Properties predicted by machine learning (not calculations):

Within ML-r2SCAN+rVV10, MgLa<sub>2</sub>Sb<sub>2</sub> in P4/mbm is found to have a v<sub>F</sub>,rms of 3.45 ×10⁵ m/s. Within ML-DFT (r2SCAN), WNi9Sn2 in P4/mmm is found to have a v<sub>F</sub>,rms of 2.07 ×10⁵ m/s. Within ML-DFT (r2SCAN), AcTaIr in P4/nmm is found to have a v<sub>F</sub>,rms of 4.62 ×10⁵ m/s. Within ML-DFT (r2SCAN), Ce<sub>2</sub>MgSi<sub>2</sub> in P4/mbm is found to have a v<sub>F</sub>,rms of 1.66 ×10⁵ m/s.